Compound; Theory; Electron injection barrier [eV]
interface between K(110) and HfO2(101) (tetragonal zirconia structure); ML-r2SCAN+rVV10 with HSE06 band edges; 0.82
interface between CoAl(110) and Sr-terminated SrHfO3(010) (orthorhombic perovskite structure); ML-r2SCAN+rVV10 with HSE06 band edges; 2.54
Ce(001) on Si2N2O(010) (sinoite structure); ML-r2SCAN+rVV10 with HSE06 band edges; 3.34
interface between Sn(100) and SrHfO3(001) (orthorhombic perovskite structure); ML-r2SCAN+rVV10 with HSE06 band edges; 1.86